## La4NiGa3 [Pmm2]
ML-DFT (r2SCAN) results
Im ε_inter at ħω = 3 eV: 10.5